Task: estimate the ML-HSE06 result for a-As–Sb–Te–S (4 at.% As, 24 at.% Sb, 44 at.% Te and 28 at.% S) (remark: a learned potential made the glass).
Answer: predicted gap without tail states 1.43 eV